ScAg$_2$Ca$_4$ in P4/mmm | ML-r²SCAN | minimum unscreened plasma energy over polarizations 2.41 eV